RhY4TeSe2 in P2/m, monoclinic | ML-r²SCAN+rVV10 | bulk modulus 71 GPa
Ni4InC2Au in P-6m2, hexagonal | ML-r2SCAN | bulk modulus 192 GPa
MoSbTe in P213, cubic | ML-r2SCAN | bulk modulus 103 GPa
ZnKBP2O8 in C2/c, monoclinic | ML-r2SCAN | bulk modulus 40.5 GPa